Q: What does ML-r2SCAN with HSE06 band edges give for a TiSb contact on Ge(111) (remark: this method failed a lab check)?
A: The n-type barrier height is 0.5 eV.

Q: What does ML-r2SCAN+rVV10 give for Rh₄₈CsTe₈ (P2/m)?
A: The K0 is 79 GPa.

Q: What does ML-r2SCAN give for I dissolved in Al at 750 K?
A: The grain boundary segregation free energy is -1.8 eV.

Task: estimate the ML-r2SCAN+rVV10 result for InNi₂Sb₃ (P2₁/m).
Answer: K0 82 GPa

Task: estimate the ML-r2SCAN result for TlCr2RhO8 (P-3m1).
Answer: electronic dielectric constant 5.4

Q: What does ML-r2SCAN give for ZnV₂O₆ (zinc metavanadate) (P1̄)?
A: The shear elastic modulus is 44 GPa.

Task: estimate the ML-r2SCAN+rVV10 result for a-Ge₂₂Sb₃₈Se₄₀ (remark: a learned potential made the glass).
Answer: E_form -0.1 eV atom⁻¹

Task: estimate the ML-r2SCAN result for Y2Fe2Os2Pt3 (Amm2).
Answer: K0 176 GPa

Task: estimate the ML-r2SCAN result for AlCuCoTa (F4̄3m).
Answer: shear elastic modulus 82 GPa

Task: estimate the ML model of a dielectric-dependent hybrid+SOC result for Ca0.5Pb0.5GeO3/PbZrO3 on LaScO3(001) (remark: this method failed a lab check).
Answer: barrier height for holes going from Ca₀.₅Pb₀.₅GeO₃ to PbZrO₃ 0.0 eV

Q: What does ML-r2SCAN give for ReWVB₆ (R3̄m)?
A: The intrinsic resistivity at 300 K is 14 μΩ-cm.

Task: estimate the ML-r2SCAN result for a neutral missing zinc atom in ZnCu₅ (C2/m) (Zn-rich).
Answer: defect formation energy 1.3 eV

Q: What does ML-r2SCAN give for PbF₂ (plumbous fluoride) (P4₁2₁2)?
A: The electronic dielectric constant is 3.3.

Q: What does ML-r2SCAN give for Pt₂CoSc₂La₂ (Pm)?
A: The K0 is 74 GPa.

Q: What does ML-r2SCAN+rVV10 with HSE06 band edges give for monolayer phosphorene/Cu(110) (remark: this method failed a lab check)?
A: The n-type barrier height is 0.4 eV.

Q: What does ML-r2SCAN give for a-Ge₅₀Si₈Sb₁₇Se₂₅ (remark: a learned potential made the glass)?
A: The DC dielectric constant is 22.

Q: What does ML-HSE06 give for C on Sb's site in RbSb2 (C2/m) (remark: further charges may be stable)?
A: The ε(0/+1) − Ev is 0.1 eV.

Task: estimate the ML-r2SCAN+rVV10 with HSE06 band edges result for a TaB₂(0001) [P6/mmm] contact on HfO₂(100) [P4₂/nmc] (remark: this method failed a lab check).
Answer: n-type barrier height 1.6 eV

Q: What does ML-r2SCAN+D4 give for VCr₂MnTe₆ (R3̄)?
A: The shear elastic modulus is 27 GPa.

Task: estimate the ML-r2SCAN+rVV10 result for CuZn(110) on C-ended Ti3AlC(001) (antiperovskite structure) (remark: this method failed a lab check).
Answer: W_sep 2.8 J/m2

Task: estimate the ML-r2SCAN+rVV10 result for the (041) surface of InZnAgTe₃ (C222₁) (from the bulk band edges).
Answer: valence band maximum below the vacuum level 5.2 eV

Q: What does ML-HSE06 give for Cu2CdSnO2S2 (Cmmm)?
A: The predicted Eg is 0.5 eV.

Q: What does ML-r2SCAN+rVV10 give for a-(Ta₂O₅)₀.₇₄₃(Bi₂O₃)₀.₁₆₂(SiO₂)₀.₀₉₅ (remark: a learned potential made the glass)?
A: The mass per unit volume is 7.5 g/cm3.

Q: What does ML-r2SCAN give for W₃Ni₂CdBa₆O₁₈ (P1̄)?
A: The K0 is 133 GPa.

Task: estimate the ML-r2SCAN result for O/Mg site exchange in Mg₅O₃ (P3̄m1) (charge: 0).
Answer: site-exchange energy for two neighboring atoms 5.0 eV

Q: What does ML-r2SCAN+rVV10 with HSE06 band edges give for C2/m TaSb2(001) on R-3 Te4O9(0001) (remark: this method failed a lab check)?
A: The n-type barrier height is 0.6 eV.

Task: estimate the ML-r2SCAN result for a-Si₀.₇₂Sc₀.₂₈O₁.₀₂₉N₀.₅₅₄ (remark: a learned potential made the glass).
Answer: E_form -2.4 eV atom⁻¹

Task: estimate the ML-r2SCAN+rVV10 result for a-In₁₂As₂₇Sb₁₉Te₄₂ (remark: a learned potential made the glass).
Answer: E_form 0.0 eV atom⁻¹

Task: estimate the ML-r2SCAN result for a RhPb₂ contact on InAs(100).
Answer: areal energy density of the interface 0.5 J/m2

Task: estimate the ML-HSE06 with spin-orbit coupling where it matters, averaged at 300 K, over all directions result for SbPbTe (R3̄m).
Answer: average effective mass of holes with the HSE06 hybrid functional 0.13 m₀

Q: What does ML-r2SCAN+rVV10 give for Te3Se (Cmmm)?
A: The enthalpy of formation is 0.1 eV atom⁻¹.

Task: estimate the ML-r2SCAN result for the (101̄1) surface of AgRh (R3̄m).
Answer: WF 4.6 eV